Surrogate-model predictions

Compound & Space group & Case & Functional & Result \\
\hline
hexagonal silicon carbide (SiC) & P6₃mc & interstitial vanadium diffusion, 4H, +1 charge state & estimated HSE & migration barrier 2.9 eV \\
Al2O3 & R-3c & diffusing N interstitials in the -1 charge state, corundum & surrogate r2SCAN & kinetic barrier to long-range diffusion 1.84 eV \\